Predictions of a model fitted to DFT for real and hypothetical materials (not simulated directly).

Calculations on the (110) face of ordered ZnI$_{2.5}$Cl$_{0.5}$ (C2/c, no. 15) with ML-r2SCAN+D4 yield an IP of 6.46 eV.
With ML-r2SCAN+rVV10, we obtain for the (110) face of Al$_2$P$_4$S$_{13}$ (Pbam, no. 55) an IP of 6.16 eV.
Calculations on the (110) face of MgTe$_2$O$_5$ (P4$_2$/nbc, no. 133) with ML-r²SCAN yield an IP of 6.64 eV.
Calculations on the (110) face of RbGaTe$_2$ (I$\bar{4}$2d, no. 122) with ML-r2SCAN+rVV10 yield an IP of 4.80 eV.
Calculations on the (101) surface of Hf8Ge(CN2)15N2 (P1) with ML-r²SCAN yield an IP of 6.19 eV.
Calculations on the (010) face of KCa$_2$NpCuS$_5$ (Fdd2, no. 43) with ML-r2SCAN+rVV10 yield an IP of 4.06 eV.
With ML-r2SCAN+rVV10, we obtain for the (001) surface of SrIH (P4/nmm) an IP of 6.54 eV.
Calculations on the (10-1) surface of Y2S3 (C2/m) with ML-r²SCAN yield an IP of 5.91 eV.
Calculations on the (100) surface of CsNb3Mo2O14 (Imm2) with ML-r²SCAN yield an IP of 6.66 eV.
Calculations on the (001) face of Rb$_2$TeO$_4$ (I4/mmm, no. 139) with ML-r2SCAN+rVV10 yield an IP of 4.06 eV.
With ML-r²SCAN, we obtain for the (10$\bar{1}$1) face of CaIr(BO$_3$)$_2$ (R$\bar{3}$, no. 148) an IP of 5.33 eV.
Calculations on the (0001) face of Sr$_3$(InO$_3$)$_2$ (R$\bar{3}$c, no. 167) with ML-r2SCAN+rVV10 yield an IP of 4.68 eV.